Please note that all values here are machine-learned estimates of the indicated method's results, not actual calculations or measurements. Some random noise has been added.

In the case of a substitutional cadmium impurity at the germanium site adjacent to a substitutional cobalt impurity at the silicon site ($\mathrm{Cd_{Ge}}$–$\mathrm{Co_{Si}}$) in zinc-blende Si$_{0.5}$Ge$_{0.5}$ (modeled as an ordered alloy), the binding energy (positive if they attract) (between neutral defects) from estimated HSE06 is about 0.30 eV.
Within estimated HSE06, the pair binding energy (neutral defects, energy released on pairing) for the Se_Si–Al_i center in zincblende Si0.5Ge0.5 (F-43m, alloy in an ordered configuration) comes to 1.7 eV.
In estimated HSE06, the sequential binding energy (energy with which the preformed neutral cluster holds one further neutral interstitial) associated with the defect in α-Ge made by adding the Ni_i defect to the vacancy-dopant cluster Zn4V is 1.49 eV.
For a defect pair of a substitutional tin impurity at the germanium site and a substitutional chromium impurity at the silicon site in zincblende SiGe (F-43m, No. 216, alloy with ordered site occupancy), the estimated HSE06 pairing energy (neutral pair from neutral constituents, positive = bound) is about 0.09 eV.
This section concerns diamond-cubic germanium containing interstitial platinum attached to the As2V cluster (remark: all defects neutral), whose interstitial trapping energy in estimated HSE06 is about 3.3 eV.
What does estimated HSE06 give for the interstitial trapping energy (energy before capture minus energy after, neutral charge states throughout) of titanium at an interstitial site added to the Mg2V cluster in diamond cubic Si? 1.5 eV.
For the vacancy-dopant cluster Zn2V in germanium (Ge) with an interstitial zinc atom attached, we find the estimated HSE06 trap binding energy (last interstitial only, all species neutral, positive if trapped) to be 3.3 eV.
For the complex formed by cadmium on a lattice site and zirconium on a lattice site in diamond-cubic Ge, estimated HSE06 gives the pairing energy for neutral pair from neutral constituents (energy cost of separating the pair) as 0.8 eV.
We consider the Na_i defect held at a vacancy with three Sn on neighbouring lattice sites in germanium, for which the estimated HSE06 attachment energy (one extra neutral interstitial joining a neutral cluster, positive if bound) is about 0.85 eV.
Note on a barium–sodium defect pair (BaSi–NaGe) in zinc-blende Si0.5Ge0.5 (atomically ordered alloy): binding energy (neutral pair from neutral constituents, positive if bound) with estimated HSE06 is about 3.4 eV.
